# Values estimated by a neural network

## amorphous SiO2/HfO2 with a mixed-oxide dipole layer (75% Rb, 25% Pa)
ML-DFT (r2SCAN) results
remark: a learned potential made the glass; this method failed a lab check; the HfO2 is largely crystalline
threshold voltage shift ΔVth: -1.516 V